Formula & Space group & Functional & Interband part of Im ε(ω) at a photon energy of 1 eV \\
\hline
C4 Cr2 Ga1 Ti4 & C2/m & ML-r2SCAN meta-GGA & 32.3 \\